These calculated values have been blurred a little, so none is exact.

In the case of Hf2Si/Si(001), with interfacial As (remark: this method failed its lab check), the p-type barrier height from approximate r2SCAN with HSE06 band edges is about 1.31 eV.
Within the approximate r2SCAN+rVV10 with HSE06 band edges approximation, the p-type barrier height for I-43m Pd16S7(110) on F-43m GaN(110) (remark: this method failed a lab check: a barrier's change between two metals on one substrate) takes the value 1.78 eV.
The p-type barrier height for HfC/SiGe(001) (remark: this method failed its lab check), according to approximate r2SCAN with HSE06 band edges, is about 0.20 eV.
This section concerns ScGa2 on 3C-SiC(001) (remark: this method failed its lab check), whose p-type barrier height in approximate r2SCAN with HSE06 band edges is 1.74 eV.
When Im-3m W(110) on R-3m Sb2Te2Se(0001) (remark: this method failed a lab check: a barrier's change between two metals on one substrate) is treated with approximate r2SCAN+rVV10 with HSE06 band edges, the p-type barrier height is 0.43 eV.
Applied to TaAs2(20-1) [C2/m]/Sr3SiO(100) [Pnma] (remark: this method failed a lab check: a barrier's change between two metals on one substrate), approximate r2SCAN+rVV10 with HSE06 band edges gives the p-type barrier height as -0.47 eV.
According to approximate r2SCAN with HSE06 band edges, the p-type barrier height for the crystalline V3NbC4/a-HfO2 interface (remark: a learned potential made the glass; doubtful) equals about 3.4 eV.
We report the approximate r2SCAN with hybrid band edges valence band offset (barrier for holes) for amorphous Zr0.9Si0.1O1.71N0.19 on monolayer WS2 (remark: a learned potential made the glass; this method failed its lab check) as 1.9 eV.
Next is Ho/InGaP2(001) (remark: this method failed a lab check: a barrier's change between two contacts on one III–V crystal; this method failed a lab check: a barrier's change between two nitrides or other such compounds on Si or Ge; 4f levels left out), where approximate r2SCAN with HSE06 band edges puts the p-type barrier height at 0.80 eV.
The p-type barrier height that approximate r2SCAN+rVV10 with HSE06 band edges assigns to Zr(0001) [P6_3/mmc]/GeS(100) [Pnma] (remark: this method failed a lab check: a barrier's change between two metals on one substrate) is about 0.3 eV.
The approximate r2SCAN with HSE06 band edges number for the p-type barrier height of Mo2N/c-BN(110) (remark: this method failed its lab check) is 2.39 eV.
Based on approximate r2SCAN+rVV10 with HSE06 band edges, the p-type barrier height for Sr(0001) [P6_3/mmc]/Sr4As2O(101) [I4/mmm] (remark: this method failed a lab check: a barrier's change between two metals on one substrate) is estimated at 1.31 eV.
If you need the p-type barrier height for Nb2Se3/Si(001) (remark: this method failed its lab check), approximate r2SCAN with HSE06 band edges gives 0.74 eV.
Estimated p-type barrier height for the CdTa/a-HfO2 interface (remark: a learned potential made the glass; doubtful) (approximate r2SCAN with HSE06 band edges): about 4.2 eV.
The approximate r2SCAN+rVV10 with HSE06 band edges functional places the p-type barrier height for LaMg2(111) [Fd-3m]/BaNiO3(10-10) [P6_3/mmc] (remark: this method failed a lab check: a barrier's change between two metals on one substrate) at 2.99 eV.
Based on approximate r2SCAN with HSE06 band edges, the p-type barrier height for the largely disordered Al3Y/a-HfO2 interface, with 7 O/nm² at the interface (remark: a learned potential made the glass; doubtful) is estimated at about 4.45 eV.
Modelling Ta3Sb on AlN(0001) (remark: this method failed its lab check) with approximate r2SCAN with HSE06 band edges, one finds that the p-type barrier height is about 3.06 eV.
According to approximate r2SCAN+rVV10 with HSE06 band edges, the p-type barrier height for P63/mmc Cr2AlC(0001) on R3m Sb2TeSe2(0001) (remark: this method failed a lab check: a barrier's change between two metals on one substrate) equals about 0.6 eV.
